Predictions of a model fitted to DFT for possibly hypothetical materials (not simulated directly):

Crystal	Space group	Case	Functional	Remark	Result
trigonal Al₃Pd	P3̄1m	(Pd_Al + Al_Pd) defect complex, charge: 0	ML-r2SCAN meta-GGA	-	formation energy of a close antisite pair 1.23 eV
amorphous As₀.₄₂Se₀.₅₈	-	-	ML-r2SCAN+D3	a learned potential made the glass	predicted gap without tail states 1.68 eV
bilayer LaHCl	-	-	ML-r2SCAN+rVV10	this method failed a lab check	work of separation W_sep 0.253 J m-2
rhombohedral BeCNSc₂	R3m	V_N[0] defect, N-rich limit	ML-r2SCAN meta-GGA	-	defect formation enthalpy ΔH_f 4.65 eV
monoclinic Al₂CrIr	C2/m	(2 0 1̄) face	ML-r2SCAN meta-GGA	-	electron work function 4.10 eV
amorphous Te78B22 oxide	-	-	ML-r2SCAN+rVV10	a learned potential made the glass	Young's modulus 46.1 GPa
rhombohedral Al₄C₁₆Zr₁₉	R3̄m	(0001) face	ML-RPBE	-	energy of oxygen adsorption with the revised Perdew–Burke–Ernzerhof (RPBE) functional -1.65 eV
Fm-3m SrO(100) on Pnma Ba3SnO(010)	-	-	ML-r2SCAN+rVV10 with HSE06 band edges	-	barrier height for holes going from SrO to Ba₃SnO -3.50 eV
tetragonal FeGaGe	I4mm	V_Fe[0] defect, Fe-rich limit	ML-r2SCAN meta-GGA	-	defect formation enthalpy ΔH_f 0.57 eV
TaSi	Cmcm	(130) surface	ML-r2SCAN meta-GGA	-	surface energy 1.58 J m-2
tetragonal Ga₂MgZr₂	P4/mbm	-	ML-r2SCAN meta-GGA	-	G 74 GPa
orthorhombic As₂Ga₃Ni₅PdSn	Pmn2₁	-	ML-r2SCAN meta-GGA	-	G 55 GPa
amorphous Zr₀.₇₂Si₀.₁₈In₀.₁O₁.₉₅	-	-	ML-r2SCAN+rVV10	a learned potential made the glass	energy of formation from the elements -3.37 eV/atom
amorphous Ga₀.₁₁Si₀.₂₁Te₀.₂₅S₀.₄₃	-	-	an ML model of a learned potential	-	mass density (ρ) 3.08 g cm⁻³
monoclinic O₄SiSr₂	P2₁/c	Hf_Sr defect, at the chemical potential limit most favorable to the defect	ML-r2SCAN with HSE06 band edges	further charges may be stable	formation energy (E_F = E_g/2) 0.00 eV
triclinic O₃₂Po₁₄ReZr	P1	(1 0 1̄) face	ML-r2SCAN meta-GGA	-	surface energy 0.49 J m-2
trigonal LiO₈W₃Y	P3m1	-	ML-r2SCAN+U	without LO-TO splitting	highest optical phonon frequency at Γ 827 cm⁻¹
monoclinic Al₂Au₂Pd₃	C2/m	-	ML-r2SCAN meta-GGA	-	G 38.5 GPa
tetragonal InRh₅S₄	P4/mmm	(0 0 1) face	ML-r2SCAN meta-GGA	-	electron work function 4.52 eV
F-43m GaP(110) on R-3 Mo3Te4(10-11)	-	-	ML-r2SCAN+rVV10	this method failed a lab check	W_sep 0.55 J m-2
tetragonal Cd₂GeP₄Si	I4̄	Sb_Ge defect, at the chemical potential limit most favorable to the defect	ML-r2SCAN with HSE06 band edges	further charges may be stable	formation energy (E_F = E_g/2) 1.17 eV
orthorhombic GeN₄SnZn₂	Pna2₁	-	ML-r2SCANh	-	predicted bandgap energy 1.99 eV
amorphous Ge₀.₀₆Te₀.₈₄Se₀.₁	-	-	ML-r2SCAN+rVV10	a learned potential made the glass	Young's modulus 18.6 GPa
amorphous hafnium lutetium oxynitride (Lu/(Hf+Lu) = 0.18, N/(N+O) = 0.19)	-	-	ML-r2SCAN meta-GGA	a learned potential made the glass	static k value 20.7
film of CoAl on Si (111), with P segregation	-	-	ML-r2SCAN meta-GGA	-	interfacial energy 0.62 J m-2
ZnPtWO6	Imm2	(152) surface	ML-r2SCAN meta-GGA	-	ionization potential (IP) 6.82 eV
monoclinic Na₂O₄TiZn	Pc	-	ML-HSE06 hybrid DFT	-	optical dielectric constant 2.88
amorphous Ga₀.₃Ge₀.₄₈As₀.₂₂	-	-	ML-r2SCAN+rVV10	a learned potential made the glass	mass density (ρ) 5.33 g cm⁻³
amorphous Ga₀.₇₃Ca₀.₂₄Ta₀.₀₃O₁.₄₁	-	-	ML-r2SCAN+rVV10	a learned potential made the glass	energy of formation from the elements -2.33 eV/atom
Pd host with K solute at T = 750 K	-	-	ML-r2SCAN meta-GGA	-	free energy of solute segregation to grain boundaries -0.93 eV
tetragonal GePt₅Ti	P4/mmm	(1 0 3) face	ML-r2SCAN meta-GGA	-	surface energy 1.77 J m-2
crystalline MoHf electrode on a-ZrO₂	-	-	ML-r2SCAN meta-GGA	a learned potential made the glass; this method failed a lab check	effective work function of the metal on the dielectric 3.61 eV